Compound & Space group & Case & Functional & C$_V$ [MJ/(m³ K)] \\
\hline
Na$_2$K$_2$TeO$_5$ & P4$_2$/mnm, No. 136 & T/K = 300 & ML-DFT-r2SCAN & 2.27 \\
CaBiF$_7$ & P2$_1$/m, No. 11 & T/K = 300 & ML-DFT-r2SCAN & 2.69 \\
ordered HfSe$_{1.5}$Te$_{0.5}$ & Pmn2$_1$, No. 31 & T/K = 300 & ML-r2SCAN+rVV10 & 1.46 \\
KAgS3 & P63/mcm & at 300 K & ML-r2SCAN+rVV10 & 1.51 \\